At the ML-r2SCAN level, Sc3Ge13SbPd2Rh18 (P4/nmm) shows a shear wave velocity of 2.7 km/s.
According to ML-r2SCAN+rVV10, tetragonal aluminum indium nitride (Al3InN) (P4/m, tetragonal) has a shear wave velocity of 2.7 km/s.
According to ML-r2SCAN+U, Ce3LuPuV2O12 (C2/c) has a shear wave velocity of 3.2 km/s.
According to ML-r2SCAN+rVV10, tetragonal ordered CaSe0.5S0.5 (P-4m2, tetragonal) has a shear wave velocity of 2.1 km/s.
According to ML-r2SCAN, rhombohedral copper hafnium sulfide (Cu4Hf7S16) (R3m, rhombohedral) has a shear wave velocity of 2.4 km/s.
At the ML-r2SCAN level, hexagonal HoTiMn4 intermetallic (P63mc, hexagonal) shows a shear wave velocity of 3.0 km/s.
At the ML-r2SCAN level, tetragonal Cr2Ga intermetallic (P4/mmm, tetragonal) shows a shear wave velocity of 3.6 km/s.
At the ML-r2SCAN level, orthorhombic SePtSr2 (Cmcm, orthorhombic) shows a shear wave velocity of 2.0 km/s.